Estimated by a model fitted to DFT

anatase TiO2, O-site As with an adjacent O vacancy, q = +1 | estimated r2SCAN | long-range migration barrier: 2.29 eV
Al2O3, diffusing Ru interstitials in the +4 charge state, corundum | surrogate HSE06 | hopping barrier for long-range diffusion: 4.76 eV